Machine-learning estimates, not calculations

| crystal | space group | case | method | result |
|---|---|---|---|---|
| 4H-SiC | - | Pd at a site normally held by C and Pd occupying one C site side by side | ML-estimated HSE06 | charge-conserving binding energy for Pd_C(0) + Pd_C(+1) → Pd_C–Pd_C(+1) 1.18 eV |
| diamond-cubic Ge | Fd-3m | nearest-neighbor pair of a Li_i interstitial and Sb substituting for Ge | surrogate HSE06 | defect-pair binding energy for Sb_Ge(+1) + Li_i(+1) + 2 e⁻ → Sb_Ge–Li_i(0) -0.08 eV |
| 2H-AlN | - | C on N's site next to Ni on Al's site | ML-estimated HSE06 | binding energy (positive if they attract) (C_N(0) + Ni_Al(-1) → C_N–Ni_Al(-1)) 0.79 eV |
| monoclinic HfO2 | - | C_O-Co_i complex | surrogate HSE06 | binding energy (positive if they attract) (C_O(+3) + Co_i(+2) → C_O–Co_i(+5)) -0.41 eV |
| β-Ga2O3 | C2/m | single Be interstitial with Ta on the Ga sublattice as its nearest neighbour | ML-predicted HSE06 | binding energy (positive if they attract) (Ta_Ga(0) + Be_i(+2) → Ta_Ga–Be_i(+2)) 0.17 eV |
| wurtzite GaN | - | Be on Ga's site next to interstitial N | surrogate HSE06 | binding energy (positive if they attract) (Be_Ga(0) + N_i(+1) → Be_Ga–N_i(+1)) 2.21 eV |
| bixbyite In2O3 | Ia-3 | complex of Be substituting for In and a Sb_In substitution | estimated HSE06 | binding energy (positive if they attract) (between neutral defects) 2.4 eV |
| C | Fd-3m | nearest-neighbour configuration of F at an interstitial site and O at a site normally held by C | estimated HSE06 | E_B (neutral) 5.83 eV |
| zinc-blende GaAs | F-43m | gallium at an arsenic site paired with phosphorus at an arsenic site | surrogate HSE06 | binding energy with pair and constituents neutral 0.23 eV |
| wurtzite ZnO | - | lithium on the zinc site next to tantalum at a zinc site | ML-HSE06 | binding energy (Fermi level at the valence band's top) 1.39 eV |
| silicon | - | Si monovacancy and Ge on the Si sublattice side by side | ML-predicted HSE06 | binding energy (positive if they attract) (Ge_Si(0) + v_Si(-1) → Ge_Si–v_Si(-1)) 0.44 eV |
| β-Si3N4 | - | C_N substitutional defect next to substitutional C on the Si site | ML-estimated HSE06 | neutral binding energy 1.45 eV |
| rutile SnO2 | - | complex of O replacing a Sn atom and W substituting for Sn | ML-HSE06 | binding energy (positive if they attract) (Fermi level at mid-gap) 0.95 eV |
| h-BN | P63/mmc | Cl_N substitution next to a Co_i interstitial | surrogate HSE06 | complex binding energy, Cl_N(0) + Co_i(+1) → Cl_N–Co_i(+1) 1.62 eV |
| rock-salt MgO | - | Te at an O site beside As in place of one Mg atom | ML-estimated HSE06 | binding energy of the complex formed via As_Mg(+1) + Te_O(0) → As_Mg–Te_O(+1) 1.16 eV |
| ZnTe | F-43m | Ge on the Zn sublattice directly beside As on the Zn sublattice | estimated HSE06 | binding energy (Fermi level at mid-gap) 0.31 eV |